Within ML-r2SCAN meta-GGA, the (30-2) surface of Y4PtSi4 (P21/c) is found to have an E$_{surf}$ of 1.28 J/m².